Estimates for ideal, clean interfaces

| Formula | Functional | Remark | Result |
|---|---|---|---|
| Sc(0001)/HfC(110) (rock salt structure) | estimated r2SCAN+rVV10 | this method has passed no lab check, and failed one on pairs that react | interface separation energy 4.6 J/m² |
| hexagonal Ti2GaC(10-10) on a cubic YSb(100) substrate | estimated r2SCAN+rVV10 | - | work of separation per unit area 1.2 J/m² |
| Ta(110)/Y2Si2O7(111) (thortveitite structure) | estimated r2SCAN+rVV10 | this method failed a lab check: a work of adhesion's change between two substrates | interface separation energy 1.4 J/m² |
| I41md TaAs(001) on Fddd RuGa2(010) | estimated r2SCAN+rVV10 | this method failed a lab check: work of separation | work of separation per unit area 2.6 J/m² |